Compound, Space group, Method, Static ε_r
monoclinic Lu₂MgNO₅Ta, "P2₁, No. 4", ML-r2SCAN, 18